Estimated by a model fitted to DFT

| Crystal | Case | Functional | Remark | Charge transition level (+1/0) below the conduction band minimum [eV] |
|---|---|---|---|---|
| crystalline InGaZnO4, with Ga and Zn ordered in rows | Cd_In substitutional defect directly beside Mg substituting for In | ML-HSE06 | shallow levels aren't counted | 2.81 |